## tetragonal ZnHgMg₂Se₄ in I4̄2m, #121, Hg-site Eu (Eu(Hg)), growth conditions giving the lowest defect formation energy
ML-r2SCAN+rVV10 with HSE06 band edges results
remark: further charges may be stable
formation energy (E_F = E_g/2): 1.19 eV

## In₀.₁₂₅Al₀.₄₃₇₅Ga₀.₄₃₇₅P₀.₈₇₅Sb₀.₁₂₅/GaSb heterojunction grown on InAs₀.₈₇₅Sb₀.₁₂₅(001)
ML-HSE06 with spin–orbit coupling results
remark: this method failed a lab check
valence band discontinuity ΔE_v (positive if higher in In₀.₁₂₅Al₀.₄₃₇₅Ga₀.₄₃₇₅P₀.₈₇₅Sb₀.₁₂₅): -0.49 eV

## orthorhombic SnMg₂Li₂Sb in Imm2, #44
ML-DFT-PBEsol results
predicted band gap: 0.00 eV

## RhSn₂ deposited on InAlAs₂(110)
ML-DFT (r2SCAN) results
specific interfacial energy: 0.80 J m⁻²

## tetragonal LaC₂ in I4/mmm, #139, La vacancy hopping, path: the easiest
ML-r2SCAN on a learned potential's paths results
migration energy ΔE_m: 1.40 eV

## cubic HfOS in P2₁3, #198, O-site F (F(O))
ML-r2SCAN with HSE06 band edges results
remark: further charges may be stable
(+1/0) level relative to the valence band maximum: 3.81 eV

## Mg2Si2As3P in C2, (30-1) surface
ML-r2SCAN+rVV10 results
E_vac − E_VBM: 5.44 eV

## Au(001) on WO3(010) (monoclinic tungsten trioxide structure)
ML-r2SCAN+rVV10 results
remark: this method failed a lab check
W_sep: 0.46 J m⁻²

## monoclinic NpRb₃F₆ in P2₁/c, #14
ML-hybrid DFT (HSE06) results
predicted band gap: 2.58 eV

## Y3AlS6 in Cmc21, Al on Y's site
ML-r2SCAN with HSE06 band edges results
remark: further charges may be stable
(0/-1) level relative to the valence band maximum: 2.88 eV

## Pt deposited on SiGe(110)
ML-DFT (r2SCAN) results
specific interfacial energy: -3.57 J m⁻²

## tetragonal InZn₂AgS₄ in I4/m, #87
ML-r2SCAN+rVV10 results
m_h*: 1.05 m0

## tetragonal Ga₂TeSe₂ in I4₁md, #109, (110) face, from the bulk band edges
ML-r2SCAN+rVV10 results
E_vac − E_VBM: 5.59 eV

## orthorhombic ordered TiGa₀.₅Al₁.₅ in Immm, #71, (010) face
ML-DFT (r2SCAN) results
surface energy γ: 1.59 J m⁻²

## orthorhombic Ge₁₀Te₂Pb₃O₃₀ in P2₁2₁2, #18
ML-hybrid DFT (HSE06) results
static dielectric constant: 16.0

## orthorhombic TcTi₂C₃ in Immm, #71, (001) face
ML-DFT (r2SCAN) results
WF: 3.96 eV

## tetragonal ordered Cd₀.₂Zn₀.₈S in I4̄m2, #119, neutral S vacancy (V(S)), S-rich
ML-hybrid DFT (HSE06) results
formation energy: 2.99 eV

## Mo(110)/C(110) (diamond type) interface
ML-r2SCAN+rVV10 with HSE06 band edges results
electron barrier height: 4.14 eV

## AsCuBSe3 in P21
ML-hybrid DFT (HSE06) results
electronic dielectric constant: 7.56

## orthorhombic KAsH₄ in Cmcm, #63
ML-DFT (r2SCAN) results
electron band mass: 0.55 m0

## rhombohedral ordered Sn₀.₁₂₅Ge₀.₈₇₅Te in R3m, #160, Ge–Sn antisite pair, charge: 0
ML-r2SCAN+rVV10 results
formation energy of a close antisite pair: -0.08 eV

## monoclinic WTeO₆ in P2₁, #4, (001) face
ML-r2SCAN+U+rVV10 results
E_vac − E_VBM: 8.26 eV

## film of α-V₂C(111) on half-Heusler HoNiSb(110)
ML-r2SCAN+rVV10 with HSE06 band edges results
remark: this method failed a lab check; 4f levels left out
electron barrier height: 0.21 eV

## P-3m1 SiTe2(0001) on R-3c Ga2O3(01-12)
ML-r2SCAN+rVV10 with HSE06 band edges results
remark: this method failed a lab check
electron barrier height: 1.90 eV